Predictions of a model fitted to DFT for known or invented materials.

[ML-r2SCAN, quasi-harmonic to first order] S3SiSr (space group No. 63): r²SCAN orientation-averaged coefficient of linear thermal expansion at 300 K = 16 ×10⁻⁶ K⁻¹